Rough figures, taken from calculations and perturbed at random

Formula	Symmetry	System	Functional	Remark	Result
cubic diamond (C)	-	Vac_C-B_C complex	approximate HSE	-	transition level ε(-1/-2) measured from the VBM 4.47 eV
4H-SiC	P63mc	Cl on C's site next to Mg on Si's site	approximate HSE	-	association energy (energy released on pairing) for (Cl_C-Mg_Si)⁺¹ from Cl_C⁺³ + Mg_Si⁻² 3.88 eV
m-HfO₂	-	Oᵢ-Zr_Hf complex	approximate HSE	-	association energy (energy released on pairing) for Fermi level at the host's own trapped hole's level 0 eV
wurtzite AlN	P6₃mc, #186	Zr_Al-Mg_Al complex	approximate HSE	-	association energy (energy released on pairing) for (Mg_Al-Zr_Al)⁰ from Mg_Al⁻¹ + Zr_Al⁺¹ 0.06 eV
alpha-Al₂O₃	-	Zr_Al-C_O complex	approximate HSE	-	association energy (energy released on pairing) for neutral pair from neutral constituents 3.52 eV
alpha-quartz O₂Si	P3₂21, #154	Vac_O-Hf_Si complex	approximate HSE	Hf_Si–v_O(+2) may not be converged	transition level ε(+2/0) measured from the VBM 3.13 eV
Si-I	-	Crᵢ-Sn_Si complex	approximate HSE	-	association energy (energy released on pairing) for neutral pair from neutral constituents 0.48 eV
monoclinic O₂Zr	P2₁/c, #14	Vac_O-Sc_Zr complex	approximate HSE	-	transition level ε(0/-1) measured from the VBM 4.54 eV
monoclinic Ga₂O₃	-	Zr_Ga-Ca_Ga complex	approximate HSE	-	association energy (energy released on pairing) for neutral pair from neutral constituents 4.43 eV
HfO₄Zr	Pc, #7	N_O-Ga_Hf complex, alloy in an ordered configuration	approximate HSE	-	transition level ε(+1/-2) measured from the VBM 2.03 eV